Task: estimate the ML-r2SCAN+rVV10 with HSE06 band edges result for orthorhombic BaTiO3(010)/cubic Cu3NbS4(110).
Answer: valence-band offset (film minus the substrate) -2.09 eV

Task: estimate the ML-r2SCAN+rVV10 result for amorphous In0.63Se0.21Te0.16 (remark: a learned potential made the glass).
Answer: energy of formation from the elements -0.26 eV/atom